Estimates for ideal, clean interfaces

* film of cubic YB12 (110) on cubic HfW2 (100): ML-r2SCAN+rVV10 work of separation 5.23 J m⁻²
* Pm-3n Nb3Te(111) on P63/mmc TlInS2(0001): ML-r2SCAN+rVV10 (remark: this method failed a lab check: work of separation) work of separation 1.52 J m⁻²